Note: every value here is a machine-learned estimate of the named method's result; none was calculated or measured. Some random noise has been added.

Next is Zn(0001) on β-NaFeO2-type LiGaO2(100) with C at 2.1 atoms per nm² where the two meet (remark: not checked against measurements), where ML-r2SCAN puts the relaxed work of separation at about 1.3 J/m2.
If you need the work of separation (relaxed separated slabs minus the joined interface, per unit area, with the impurity on its preferred side) for the W(110)-on-MgO(110) (rock salt structure) interface carrying F at a coverage of 0.91 ML (remark: not checked against measurements), ML-r2SCAN gives 0.95 J/m².
Going by ML-r2SCAN+rVV10, the separation energy per unit area (after relaxation, impurity kept on the side that minimizes the energy) for an interface holding B impurities at 1.1e15 cm⁻² between Pb(001) and NiSi(111) (MnP structure) (remark: this method has passed no lab check, and failed one on pairs that react) should be 0.9 J/m².
With the ML-r2SCAN functional, the film-substrate work of separation (including relaxation, with the impurity remaining on the surface where it is more stable) for Au(111) deposited over S at 2/3 monolayer coverage on B-type pentoxide-type Nb2O5(111) (remark: not checked against measurements) works out to 0.2 J/m2.
Applied to the interface between Ag(111) and HfO2(001) (baddeleyite structure) containing Al at a dose of 6.3e14 cm^-2 (remark: not checked against measurements), ML-r2SCAN gives the interfacial work of separation as 1.1 J/m2.
We report the ML-r2SCAN+rVV10 relaxed separation energy per unit area for Ga2O3(100) (β-gallia structure) coated with Sn(100), with 8.9 atoms/nm² of N at the boundary (remark: this method failed a lab check: a work of adhesion's change between two substrates) as about 0.41 J/m².
For W(110) on bixbyite-type Sc2O3(110) with F at 11.7 atoms per nm² between them (remark: this method failed a lab check: a work of adhesion's change between two substrates), the relaxed work of adhesion at the ML-r2SCAN+rVV10 level of theory is 1.2 J/m².
At the ML-r2SCAN level, the work of separation (relaxed, with the impurity staying on whichever surface gives the lower energy) for Cr(110) on CrB-type NbB(111) with 3.2e14 atoms/cm² of H where the two meet (remark: not checked against measurements) is 4.5 J/m2.
Based on ML-r2SCAN, the relaxed adhesion energy (work per area to split the interface, minimized over which surface keeps the impurity) for Zn(0001) deposited over 1.2e15 atoms/cm² of N on β-gallia-type Ga2O3(100) (remark: not checked against measurements) is estimated at about 0.21 J/m².
Applied to an interface holding 4.1 atoms/nm² of N between Pt(001) and rutile-type RuO2(110) (remark: not checked against measurements), ML-r2SCAN gives the separation energy per unit area (after relaxation, impurity kept on the side that minimizes the energy) as 1.5 J/m2.
The entry for the interface between Tl(0001) and molybdenum disilicide-type MoSi2(101) containing F at a coverage of 1.22 ML (remark: not checked against measurements) records the ML-r2SCAN relaxed work of separation as 0.2 J/m².
System: Sn(100) deposited over H at a coverage of 0.58 ML on W5Si3-type Mo5Si3(101) (remark: this method has passed no lab check, and failed one on pairs that react); functional: ML-r2SCAN+rVV10; work of adhesion (energy per area to part the interface into relaxed surfaces, leaving the impurity where the energy is lower): 1.4 J/m².
Q: What is the ML-r2SCAN+rVV10 interfacial work of separation (both surfaces relaxed, impurity retained by the one that binds it more strongly) for a film of Ce(001) on Ta2C(01-12) (anti-CdI2 structure) with C at a dose of 4.4e14 cm^-2 at the interface (remark: this method has passed no lab check, and failed one on pairs that react)? A: 3.2 J/m².
Our ML-r2SCAN estimate of the film-substrate work of separation (including relaxation, with the impurity remaining on the surface where it is more stable) for In(101) deposited over Cr at a dose of 7.5e14 cm^-2 on N-ended tungsten carbide-type TaN(0001) (remark: not checked against measurements) is about 1.97 J/m².
ML-r2SCAN+rVV10 relaxed film-substrate work of separation for the Cu(111)/MnP-type NiGe(210) boundary decorated with a sheet density of 8.0e14 F atoms per cm² (remark: this method has passed no lab check, and failed one on pairs that react): 1.30 J/m2.
Within the ML-r2SCAN approximation, the relaxed work of separation (cost per unit area of detaching the film, with the impurity on the more favourable face) for the Ir(001)-on-YVO4(100) (zircon structure) interface carrying 2.2e14 N atoms per square centimetre (remark: not checked against measurements) takes the value 0.66 J/m².
Property: work of separation after relaxation; system: rock salt-type VC(110) covered first with B at a dose of 5.5e14 cm^-2 and then with RuAl(110) (remark: not checked against measurements); ML-r2SCAN value: about 3.53 J/m2.
Note that the ML-r2SCAN relaxed work of separation for Co(0001)/fluorite-type CaF2(111) with a sheet density of 9.2e14 Ti atoms per cm² between film and substrate (remark: not checked against measurements) is 0.8 J/m2.
